Machine-learning estimates, not calculations

formula & symmetry & case & functional & remark & result \\
\hline
monoclinic HfO2 & P21/c & beryllium at a hafnium site next to fluorine replacing an oxygen atom & surrogate HSE06 & shallow levels aren't counted & +1/-1 charge-state transition energy above the VBM 1.13 eV \\
wurtzite GaN & - & first-neighbour pair formed by Mn substituting for Ga and a single Si atom replacing N & ML-HSE06 & shallow levels aren't counted & ε(+1/0) above the valence band maximum 1.19 eV \\
4H-SiC & - & Cu_C-Sb_Si complex & estimated HSE06 & shallow levels aren't counted & ε(0/-1) referenced to the valence band edge 1.62 eV \\
w-AlN & - & complex of As in place of one Al atom and substitutional Be on the Al sublattice & ML-estimated HSE06 & shallow levels aren't counted & position of the +1/-1 level above the VBM 3.65 eV \\
α-Al2O3 & - & nearest-neighbour pair of a single Be atom replacing Al and Y at a site normally held by Al & ML-HSE06 & shallow levels aren't counted & thermodynamic +2/+1 level above the valence band 0.33 eV \\
low quartz (SiO2) & - & Cd occupying one Si site adjacent to a vacancy on the Si sublattice & estimated HSE06 & shallow levels aren't counted & thermodynamic charge transition level (+2/+1) from the valence band 0.2 eV \\
hexagonal La2O3 & P-3m1 & complex of Sb on the La site and interstitial Cl & ML-predicted HSE06 & shallow levels aren't counted & ε(-1/-3) referenced to the valence band edge 4.31 eV \\
β-Ga2O3 & - & interstitial F next to an extra, interstitial Ga atom & surrogate HSE06 & shallow levels aren't counted & ε(+3/+2) referenced to the valence band edge 0.02 eV \\
SiGe, ordered as zinc blende (the real alloy is random) & - & interstitial Na atom adjacent to the Li interstitial & ML-estimated HSE06 & shallow levels aren't counted & ε(+2/0) referenced to the valence band edge 0.92 eV \\
diamond & - & As substituting for C paired with one Sc atom in place of a host C atom at nearest-neighbour distance & ML-HSE06 & shallow levels aren't counted & transition level above valence band (+1/0) 1.69 eV \\
β-Si3N4 & - & single Sc atom replacing Si adjacent to a single Si vacancy & ML-predicted HSE06 & shallow levels aren't counted & transition level above valence band (0/-1) 1.25 eV \\